# Output of a DFT surrogate for known or invented materials (not simulated directly)

1. SnPdZnIn (F-43m): ML-r2SCAN meta-GGA reflectance R(λ_dip) 65.1 %
2. Hg2ZnS3 (Cc): ML-r²SCAN+rVV10 largest phonon band gap 46 cm-1
3. Cr3Ni3Pd (Amm2): ML-r2SCAN meta-GGA abs((N_↑ − N_↓)/(N_↑ + N_↓)) at E_F 0.7 %
4. Sc3PdIn3Si2 (P-43m): ML-r2SCAN meta-GGA interband contribution to ε_2 at 1 eV 23.7
5. Ag2PtO3 (C2/c): ML-HSEsol calculated density 9.7 g/cm³
6. AuSi2As4 (I-42m): ML-r2SCAN meta-GGA interband contribution to ε_2 at 0.75 eV 12.7
7. RhIrRuZn (I-4m2): ML-r2SCAN meta-GGA interband contribution to ε_2 at 2 eV 42.3
8. LuScS3 (Cmcm): ML-r2SCAN meta-GGA electron mass parallel to the c-axis 0.77 m_e
9. Nb3CrAg24Te6As2 (I4mm): ML-r2SCAN meta-GGA interband contribution to ε_2 at 5 eV 6.44
10. ScAg5B4S8O2 (R-3m): ML-r²SCAN with spin–orbit coupling spin splitting ΔE_VB 0.00 meV
11. Fe4AsTe (P-62m): ML-r2SCAN meta-GGA atomisation energy per atom 3.86 eV per atom
12. BaAgSeF (P4/nmm), (100) surface plane: ML-r²SCAN+rVV10 filled surface-state level above E_v 0.285 eV